Predictions of a model fitted to DFT for materials that may not exist (not first-principles results):

| formula | symmetry | method | result |
|---|---|---|---|
| orthorhombic GaNi4Pr | Cmmm | ML-DFT (r2SCAN) | ħω_p 3.81 eV |
| tetragonal Cu3P2Ti | P4/nmm | ML-r²SCAN+rVV10 | ħω_p 3.18 eV |
| Ti3CoN | Cmcm | ML-r²SCAN, from the Fermi surface | ⟨ħω_p⟩ 2.39 eV |
| orthorhombic Al3W5 | Cmmm | ML-DFT (r2SCAN) | ħω_p 3.99 eV |
| tetragonal Ge3Sc2Zn | I-4m2 | ML-DFT (r2SCAN) | ħω_p 3.88 eV |
| Ba2LaBi2SbAs6 | Cm | ML-r²SCAN+rVV10 | ħω_p 1.29 eV |
| hexagonal CoIn6Sn2 | P-62m | ML-DFT (r2SCAN) | ħω_p 4.92 eV |
| monoclinic IrLa7Pt4 | Cm | ML-DFT (r2SCAN) | ħω_p 2.53 eV |
| Mg5NiCu4 | P4/mmm | ML-DFT (r2SCAN) | ħω_p 7.28 eV |
| orthorhombic Cu6Pd5Pt | Pbam | ML-DFT (r2SCAN) | ħω_p 5.30 eV |
| cubic AgCd3 | Pm-3m | ML-DFT (r2SCAN) | ħω_p 8.98 eV |
| monoclinic Cu2GaSr2 | C2/c | ML-DFT (r2SCAN) | ħω_p 2.94 eV |
| tetragonal PdPt4Sn6 | I-42m | ML-DFT (r2SCAN) | ħω_p 4.11 eV |
| orthorhombic Au3Ga4TiZr2 | Pmc21 | ML-DFT (r2SCAN) | ħω_p 2.31 eV |
| orthorhombic AlPdRu3Y8 | Cmmm | ML-DFT (r2SCAN) | ħω_p 2.29 eV |
| tetragonal AgScZn3Zr3 | P4mm | ML-DFT (r2SCAN) | ħω_p 2.86 eV |